Estimated by a model fitted to DFT

Compound & Space group & System & Theory & Remark & Result \\
\hline
monoclinic HfO$_{2}$ & P2$_{1}$/c & pair made of indium at the hafnium position and lithium at the hafnium position & ML-estimated HSE & shallow levels aren't counted & (2−/4−) transition level above the valence band 2.13 eV \\
ZB GaAs & - & pair made of lutetium at the gallium position and sodium at the gallium position & ML-estimated HSE & - & pair binding energy (energy cost of separating the pair) for Fermi level in the middle of the gap -0.01 eV \\
cubic BAs & F$\bar{4}$3m & pair made of titanium at the boron position and the boron self-interstitial & ML-HSE & - & pair binding energy (energy cost of separating the pair) for Ti$_{B}^{0}$ + B$_{i}^{0}$ -> (Ti$_{B}$-B$_{i}$)$^{0}$ 1.27 eV \\
zinc-blende InP & F-43m & Ba on In's site next to O on P's site & estimated HSE & - & pair binding energy (energy cost of separating the pair) for Ba$_{In}^{0}$ + O$_{P}^{1+}$ -> (Ba$_{In}$-O$_{P}$)$^{1+}$ 1.21 eV \\